Estimated by a model fitted to DFT

[ML-r2SCAN+rVV10] orthorhombic ZrTe5(021)/hexagonal NbB2(0001) interface: ideal work of separation = 2.4 J m⁻²